Estimated by a model fitted to DFT

{"compound": "β-Ga2O3", "system": "first-neighbour pair formed by the Mg-on-Ga substitution and interstitial Cu", "method": "estimated HSE06", "remark": "shallow levels aren't counted", "ε(+2/+1) measured down from the conduction band edge [eV]": 3.91}